# ML estimates for real and hypothetical materials

| compound | symmetry | system | theory | remark | result |
|---|---|---|---|---|---|
| Pb5Sn3O | P63/mcm | - | ML-DFT-r2SCAN | - | ρ_calc 9.5 g/cc |
| Ca2Rh4InSb3 | P-4m2 | - | ML-DFT-r2SCAN | - | reflectance at a wavelength of 550 nm 51.9 % |
| Ba2CoHfSe5 | Cmc21 | - | ML-r²SCAN+rVV10 | - | single-crystal elastic constant C11 95 GPa |
| Cs2YBiTe | Pbcm | - | ML-DFT-r2SCAN | - | magnetic moment per atom 0.000 μB/atom |
| Ag3YSe3 | R-3 | - | ML-r²SCAN+rVV10 shifted to the HSE06 gap | - | direct absorption edge (α = 1 μm⁻¹) 1.70 eV |
| Fr6AuAt3Cl2 | C2/m | - | ML-r²SCAN+rVV10 | - | ΔEf with SOC -1.40 eV/atom |
| Cr5Ge2Te | I4/mcm | - | ML-DFT-r2SCAN | - | single-crystal elastic constant C44 45.4 GPa |
| La3ZnSi2 | Pnma | neutral Zn vacancy (V_Zn), μ_Zn at the Zn-rich limit | ML-DFT-r2SCAN | - | E_f (unrelaxed) 1.30 eV |
| Co5AlZn6 | Cmmm | - | ML-DFT-r2SCAN | - | ρλ product along the best axis 14.6 ×10⁻¹⁶ Ω m² |
| P21 Te2O5(001) on P-3m1 Ge2Sb2Te5(0001) | - | - | ML-r²SCAN+rVV10 with HSE06 band edges | - | band offset CBM(Te2O5) − CBM(Ge2Sb2Te5) -0.16 eV |
| ScTaN3 | P41212 | - | ML-DFT-r2SCAN | - | D(EF) with spin-orbit interaction 0.382 per eV per atom |
| Cs3Rb2KH6 | C2/m | - | ML-DFT-r2SCAN | - | E_CB2 − E_CB1 0.38 eV |
| AgMgGaSe3 | Cm | - | ML-r²SCAN+rVV10 and r²SCAN | - | single-crystal elastic constant C13 44 GPa |
| CaHf8O17 | R3 | - | ML-DFT-r2SCAN | - | phonon band center 355 cm^-1 |
| Bi16CuZr15O56 | P1 | - | ML-DFT-r2SCAN | - | elastic modulus (E) 141 GPa |
| Ca3Ru2Ga9 | Immm | - | ML-DFT-r2SCAN | - | imaginary part of the interband dielectric function at 3 eV 14.7 |
| YHfNiO5 | C2/m | - | ML-HSE06, on the structure from r²SCAN+U, of the electrons alone, at long wavelengths | - | optical birefringence 0.281 |
| Ta2GaC(0001) with a Bi2Ir2O7(111) overlayer | - | - | ML-r²SCAN+rVV10 | - | interfacial contact potential -0.34 eV |
| AlCu4P12 | Pmmn | - | ML-DFT-r2SCAN | - | imaginary part of the interband dielectric function at 2 eV 7.9 |
| Y3MnInS7 | P63 | - | ML-r²SCAN shifted to the HSE06 gap | - | refractive index extrapolated to infinite wavelength 2.50 |
| Rh2NiIn | Cmmm | - | ML-DFT-r2SCAN | - | unscreened Drude ħω_p 5.02 eV |
| RaFe4O8 | R-3m | - | ML-DFT-r2SCAN | - | D(EF) with spin-orbit interaction 0.234 per eV per atom |
| Ca2Y3Pt2 | C2/m | - | ML-DFT-r2SCAN | - | D(EF) with spin-orbit interaction 0.69 per eV per atom |
| NaPrGeO4 | Pnma | - | ML-DFT-HSE06 | - | electronic contribution to the polarizability 10.0 Å³ per formula unit |
| Bi2NbO5Cl | P-1 | - | ML-r²SCAN shifted to the HSE06 gap | - | refractive-index anisotropy at 589 nm 0.105 |
| CuAsSe | P213 | - | ML-DFT-r2SCAN | - | D(EF) 0.446 per eV per atom |
| BaSc2Os | P4/nmm | - | ML-DFT-r2SCAN | - | imaginary part of the interband dielectric function at 0.75 eV 30.0 |
| Ba10In6Pt3Rh2 | P-4m2 | - | ML-DFT-r2SCAN | - | RMS Fermi velocity 2.51 ×10⁵ m/s |
| Hf2VCrCu2S8 | C2/m | - | ML-DFT-r2SCAN | - | localised surface plasmon Q factor (−ε1/ε2) for 633 nm light 0.00 |
| CsEuAs | P4/nmm | - | ML-DFT-r2SCAN | - | band gap Eg neglecting spin-orbit coupling (r2SCAN) 0.29 eV |
| K2Co2O3 | R-3m | - | ML-r²SCAN + SOC | - | conduction-band spin-splitting constant α 0.0000 eV Å |
| Bi(0001) on PdCoO2(01−12) (delafossite type) | - | - | ML-r²SCAN+rVV10 | this method failed a lab check | wetting angle θ 1 degrees |